{"formula": "C2/m ZnV2O6(10-1) on Pm-3m BaSnO3(110), fit 2", "xc": "ML-r2SCAN+rVV10 with HSE06 band edges", "hole barrier from ZnV2O6 into BaSnO3 [eV]": 0.0}
{"formula": "tetragonal AgAlSe2(101) on top of rhombohedral LaAlO3(0001)", "xc": "ML-r2SCAN+rVV10 with HSE06 band edges", "hole barrier from AgAlSe2 into LaAlO3 [eV]": 2.6}
{"formula": "P-3m1 SnS2(0001) on Fd-3m La2Zr2O7(110)", "xc": "ML-r2SCAN+rVV10 with HSE06 band edges", "hole barrier from SnS2 into La2Zr2O7 [eV]": -0.6}
{"formula": "rhombohedral BaTiF6(10-10) on top of Co2O3(01-12) (R-3c), fit 2", "xc": "ML-r2SCAN+rVV10 with HSE06 band edges", "hole barrier from BaTiF6 into Co2O3 [eV]": -3.7}
{"formula": "orthorhombic BiGaO3(001) on top of cubic SrTiO3(100)", "xc": "ML-r2SCAN+rVV10 with HSE06 band edges", "hole barrier from BiGaO3 into SrTiO3 [eV]": 0.3}
{"formula": "hexagonal MoTe2(0001) on top of cubic BP(111)B", "xc": "ML-r2SCAN+rVV10 with HSE06 band edges", "hole barrier from MoTe2 into BP [eV]": 0.2}
{"formula": "cubic Li2Se(110) on top of cubic ZnGa2O4(100)", "xc": "ML-r2SCAN+rVV10 with HSE06 band edges", "hole barrier from Li2Se into ZnGa2O4 [eV]": 2.4}
{"formula": "cubic PbSe(110) on top of orthorhombic SrZrO3(001)", "xc": "ML-r2SCAN+rVV10 with HSE06 band edges", "hole barrier from PbSe into SrZrO3 [eV]": 2.8}